Output of a DFT surrogate for possibly hypothetical materials:

We ran ML-DFT-r2SCAN on the germanium–strontium anti-site defect pair in Sr2GeO3 [Pbca] (charge: 0) and found that its energy to exchange two nearby atoms is 4.3 eV. We ran ML-DFT-r2SCAN on the silicon–strontium anti-site defect pair in Sr2Si [Pnma] (charge: 0) and found that its energy to exchange two nearby atoms is 4.4 eV.